Estimated by a model fitted to DFT

ML-r2SCAN gives B migration by the vacancy mechanism in TiSi2 (space group Fddd) (C54, on Ti's site, paired with a vacancy of Ti) a migration barrier of 3.66 eV.
ML-estimated HSE06 predicts that sulfur replacing oxygen complexed with tin replacing zirconium in monoclinic zirconia (space group P2_1/c, #14) has a binding energy of the complex ((S_O-Sn_Zr)²⁻ from S_O⁰ + Sn_Zr²⁻, > 0 is attractive) of 0.46 eV.
ML-HSE06 predicts that Be on Ge's site next to N on O's site in rutile GeO2 (space group P42/mnm) has a binding energy of the complex ((Be_Ge-N_O)³⁺ from Be_Ge⁰ + N_O³⁺, > 0 is attractive) of 4.04 eV.
ML-predicted r2SCAN predicts that Pt_i diffusion in rock salt magnesium oxide (space group Fm-3m, #225) (q=+1) has a migration barrier of 0.69 eV.
surrogate HSE06 predicts that B on In's site next to Mg on In's site in bixbyite In2O3 (space group Ia-3) has a binding energy of the complex ((B_In-Mg_In)⁺ from B_In⁺ + Mg_In⁰, > 0 is attractive) of 0.55 eV.
estimated HSE06 predicts that an oxygen-site vacancy complexed with sodium at an interstitial site in monoclinic hafnium oxide (remark: shallow levels aren't counted) has a (3+/+) CTL above the VBM of 3.44 eV.
estimated r2SCAN gives Nb_i diffusion in β-gallium oxide (space group C2/m, #12) (q=+2) a migration barrier of 1.06 eV.
ML-predicted HSE06 predicts that magnesium replacing zinc complexed with iron at an interstitial site in wurtzite zinc oxide (space group P6_3mc, #186) has a binding energy of the complex ((Mg_Zn-Fe_i)⁺ from Mg_Zn⁰ + Fe_i⁺, > 0 is attractive) of 0.03 eV.
ML-predicted HSE06 predicts that Sr_i diffusion in bulk 2H-molybdenum disulfide (space group P6_3/mmc, #194) (q=+2) has a migration barrier of 1.46 eV.
ML-HSE06 gives diffusion of silicon-site nitrogen via silicon vacancies in 3C-silicon carbide (space group F-43m, #216) (q=0) a migration barrier of 6.79 eV.
estimated HSE06 gives a native aluminum interstitial complexed with iron at an interstitial site in theta-alumina (space group C2/m, #12) (remark: shallow levels aren't counted) a (4+/3+) CTL above the VBM of 2.89 eV.
ML-HSE06 gives diffusion of gallium-site iron via gallium vacancies in wurtzite gallium nitride (space group P6_3mc, #186) (q=+2) a migration barrier of 2.79 eV.